1. C4H6FP3Pb in I-42d: ML-r²SCAN+rVV10 vibrational Helmholtz energy A_vib at 200 K 164 meV per atom